BaSnO₃(100) (Pm3̄m)/KHgF₃(100) (Pm3̄m) heterojunction
functional: ML-r²SCAN+rVV10 with HSE06 band edges
CBM of the film relative to the substrate: 0.29 eV